Predictions of a model fitted to DFT for materials that may not exist:

crystal & space group & method & elastic constant C33 [GPa] \\
\hline
Y11Sn6Pd14Pb9 & P-43m & ML-r2SCAN meta-GGA & 133 \\
Hf2Se3 & R-3 & ML-r2SCAN meta-GGA & 123 \\
NiPd2Ge4 & P3m1 & ML-r2SCAN meta-GGA & 193 \\
Sr2In5B3 & P4/mbm & ML-r2SCAN meta-GGA & 114 \\
Gd2CCl2 & P-3m1 & ML-r²SCAN+rVV10 & 52 \\
Ag4Pd3F10 & I4/mmm & ML-r2SCAN meta-GGA & 94 \\
Sr2HfIrO6 & I4/mcm & ML-r2SCAN meta-GGA & 342 \\
MgNi2(BO3)2 & Pnnm & ML-r²SCAN+U & 289 \\